ML-r²SCAN+rVV10 gives Pm-3m Mg3NF3(100) on P6/mmm ZrB2(11-20) (remark: this method failed a lab check) an ideal work of separation of 1.72 J m-2.
ML-r²SCAN+rVV10 gives a film of Tl(10-10) (P6_3/mmc) on Si2N2O(110) (Cmc2_1) (remark: this method failed a lab check) an ideal work of separation of 1.05 J m-2.
ML-r²SCAN+rVV10 gives a film of TaSe3(001) (P2_1/m) on SiC(110) (F-43m) (remark: this method failed a lab check) an ideal work of separation of 0.90 J m-2.
ML-r²SCAN+rVV10 predicts that Fm-3m Pd(100) on Pmc21 AlGaN2(100) [wurtzite (11-20)], fit 2 (remark: this method failed a lab check) has an ideal work of separation of 2.51 J m-2.
ML-r²SCAN+rVV10 predicts that Fm-3m Co(111) on Pnma YScO3(110) (remark: this method failed a lab check) has an ideal work of separation of 1.52 J m-2.
ML-r²SCAN+rVV10 predicts that a film of ThN(111) (Fm-3m) on InS(010) (Pnnm) (remark: this method failed a lab check) has an ideal work of separation of 3.07 J m-2.
ML-r²SCAN+rVV10 predicts that a film of TiW(110) (Fd-3m) [bcc (110)] on Au(111) (Fm-3m), coincidence cell 3 (remark: this method failed a lab check) has an ideal work of separation of 3.90 J m-2.
ML-r²SCAN+rVV10 gives Pm-3m LuMg(110) on I4/mcm Ta5Si3(101) (remark: this method failed a lab check) an ideal work of separation of 3.16 J m-2.
ML-r²SCAN+rVV10 gives Fd-3m Si(111) on Pnma SnSe(100) (remark: this method failed a lab check) an ideal work of separation of 1.20 J m-2.
ML-r²SCAN+rVV10 predicts that Cmce BaB2Se6(001) on I41/a SrAu2O4(110) (remark: this method failed a lab check) has an ideal work of separation of 0.99 J m-2.
ML-r²SCAN+rVV10 gives Pm-3m CuAu3(100) on Fm-3m CaO(100) (remark: this method failed a lab check) an ideal work of separation of 1.07 J m-2.
ML-r²SCAN+rVV10 predicts that a film of CoSi2(110) (Fm-3m) on ZrO2(111) (Fm-3m) (remark: this method failed a lab check) has an ideal work of separation of 1.21 J m-2.
ML-r²SCAN+rVV10 gives a film of GeO2(101) (P4_2/mnm) on AlF3(10-14) (R-3c) (remark: this method failed a lab check) an ideal work of separation of 1.87 J m-2.
ML-r²SCAN+rVV10 gives a film of TiAl3(101) (I4/mmm) on AgIn5Se8(001) (P-42m) (remark: this method failed a lab check) an ideal work of separation of 1.90 J m-2.
ML-r²SCAN+rVV10 predicts that a film of Ca2Sn(100) (Pnma) on TaBO4(110) (I4_1/amd) (remark: this method failed a lab check) has an ideal work of separation of 1.03 J m-2.
ML-r²SCAN+rVV10 predicts that Fm-3m Au(100) on Pm-3m FeRh(100) (remark: this method failed a lab check) has an ideal work of separation of 3.42 J m-2.
ML-r²SCAN+rVV10 gives a film of Au(111) (Fm-3m) on SrCO3(10-11) (R-3c) (remark: this method failed a lab check) an ideal work of separation of 0.49 J m-2.
ML-r²SCAN+rVV10 gives C2/m BiSe2(100) on P63/mmc BN(0001) (remark: this method failed a lab check) an ideal work of separation of 0.28 J m-2.
ML-r²SCAN+rVV10 predicts that a film of HfSe3(001) (P2_1/m) on Mg(0001) (P6_3/mmc) (remark: this method failed a lab check) has an ideal work of separation of 1.11 J m-2.
ML-r²SCAN+rVV10 gives a film of GeS2(001) (P2_1/c) on Ni2B(110) (I4/mcm) (remark: this method failed a lab check) an ideal work of separation of 2.11 J m-2.
ML-r²SCAN+rVV10 gives Fm-3m Ag(111) on P4/nmm Bi2OS2(001) (remark: this method failed a lab check) an ideal work of separation of 0.86 J m-2.
ML-r²SCAN+rVV10 gives a film of Ba2TiO4(001) (P2_1/c) on HgCdTe2(001) (P-4m2) [zincblende (100)] (remark: this method failed a lab check) an ideal work of separation of 0.49 J m-2.
ML-r²SCAN+rVV10 gives a film of BaTiSi3O9(0001) (P-6c2) on Ru(0001) (P6_3/mmc) (remark: this method failed a lab check) an ideal work of separation of 2.01 J m-2.
ML-r²SCAN+rVV10 predicts that a film of TmMg(100) (Pm-3m) on Cd3As2(001) (P4_2/nmc) (remark: this method failed a lab check) has an ideal work of separation of 2.72 J m-2.